Properties predicted by machine learning for known or invented materials (not simulated directly).

NaY2PS2 [P-3m1] was studied in ML-DFT-r2SCAN, where its lattice contribution to the thermal conductivity at 300 K (directional average, single isotope per element, r2SCAN + BTE) equals 5.1 W m-1 K-1.
Within ML-r²SCAN+rVV10, BeSn₂SiTe₄ [I4̄, tetragonal] is found to have a lattice contribution to the thermal conductivity at 300 K (directional average, single isotope per element, r2SCAN + BTE) of 1.79 W m-1 K-1.
YSc2BiO6 [P21212] (at 300 K) was studied in ML-DFT-r2SCAN, where its kL (no isotope scattering) equals 2.34 W m-1 K-1.
Within ML-r²SCAN+rVV10, InGa₂Sb₃ [Cc, monoclinic] is found to have a lattice contribution to the thermal conductivity at 300 K (directional average, single isotope per element, r2SCAN + BTE) of 13.6 W m-1 K-1.
Ac₂CoO₄ [I4/mmm, tetragonal] was studied in ML-DFT-r2SCAN, where its lattice contribution to the thermal conductivity at 300 K (directional average, single isotope per element, r2SCAN + BTE) equals 3.5 W m-1 K-1.
Within ML-DFT-r2SCAN, BaHo4Si5O17 [P-42m] (temperature: 300) is found to have a lattice contribution to the thermal conductivity at 300 K (directional average, single isotope per element, r2SCAN + BTE) of 2.61 W m-1 K-1.
Within ML-DFT-r2SCAN, CdSeO4·F2O [P21/c] (at 300 K) is found to have a kL (no isotope scattering) of 0.89 W m-1 K-1.
ScAlTiO₅ [Cm, monoclinic] (at a temperature of 300 K) was studied in ML-DFT-r2SCAN, where its kL (no isotope scattering) equals 9.8 W m-1 K-1.
Within ML-r²SCAN+U, V₂WO₇ [P1̄, triclinic] (at a temperature of 300 K) is found to have a kL (no isotope scattering) of 7.4 W m-1 K-1.
Within ML-DFT-r2SCAN, Ba2DyGaO5 [Imma] is found to have a lattice contribution to the thermal conductivity at 300 K (directional average, single isotope per element, r2SCAN + BTE) of 2.11 W m-1 K-1.
Within ML-DFT-r2SCAN, Cu2MgSnS4 [Pmn21] is found to have a lattice contribution to the thermal conductivity at 300 K (directional average, single isotope per element, r2SCAN + BTE) of 5.5 W m-1 K-1.
Within ML-DFT-r2SCAN, Li₃TlGa₂O₆ [Pc, monoclinic] is found to have a lattice contribution to the thermal conductivity at 300 K (directional average, single isotope per element, r2SCAN + BTE) of 5.5 W m-1 K-1.
Mg₃In₂Se₆ [R3, rhombohedral] was studied in ML-DFT-r2SCAN, where its lattice contribution to the thermal conductivity at 300 K (directional average, single isotope per element, r2SCAN + BTE) equals 3.6 W m-1 K-1.
BaCu₃P₃O₁₃ [P1̄, triclinic] (at a temperature of 300 K) was studied in ML-DFT-r2SCAN, where its kL (no isotope scattering) equals 2.88 W m-1 K-1.
Within ML-DFT-r2SCAN, Co₂CdGeTeS₃ [Cm, monoclinic] (at a temperature of 300 K) is found to have a kL (no isotope scattering) of 4.4 W m-1 K-1.
Within ML-r²SCAN+rVV10, PbFCl-type ErOCl is found to have a lattice contribution to the thermal conductivity at 300 K (directional average, single isotope per element, r2SCAN + BTE) of 5.9 W m-1 K-1.
K₅PtAuO₂ [P4/mmm, tetragonal] (temperature: 300) was studied in ML-DFT-r2SCAN, where its lattice contribution to the thermal conductivity at 300 K (directional average, single isotope per element, r2SCAN + BTE) equals 0.88 W m-1 K-1.
Within ML-DFT-r2SCAN, Cs2Sb4O11 [C2/m] is found to have a lattice contribution to the thermal conductivity at 300 K (directional average, single isotope per element, r2SCAN + BTE) of 2.29 W m-1 K-1.
Within ML-DFT-r2SCAN, Pt₃P₇ [Pca2₁, orthorhombic] is found to have a lattice contribution to the thermal conductivity at 300 K (directional average, single isotope per element, r2SCAN + BTE) of 30.2 W m-1 K-1.
Rb₂Ca₃SnGeO₈ [P6₃mc, hexagonal] was studied in ML-DFT-r2SCAN, where its lattice contribution to the thermal conductivity at 300 K (directional average, single isotope per element, r2SCAN + BTE) equals 3.3 W m-1 K-1.
Within ML-r²SCAN+rVV10, W₃TeSe₅ [P6̄2m, hexagonal] is found to have a lattice contribution to the thermal conductivity at 300 K (directional average, single isotope per element, r2SCAN + BTE) of 33 W m-1 K-1.
CsLa(SeO₃)Br₂ [P2₁/c, monoclinic] (temperature: 300) was studied in ML-DFT-r2SCAN, where its lattice contribution to the thermal conductivity at 300 K (directional average, single isotope per element, r2SCAN + BTE) equals 0.48 W m-1 K-1.
In₂Te₂Se [P2/c, monoclinic] (at a temperature of 300 K) was studied in ML-r²SCAN+rVV10, where its kL (no isotope scattering) equals 1.04 W m-1 K-1.
Within ML-DFT-r2SCAN, Ca₄Nb₂O₉ [P1, triclinic] (at a temperature of 300 K) is found to have a kL (no isotope scattering) of 2.51 W m-1 K-1.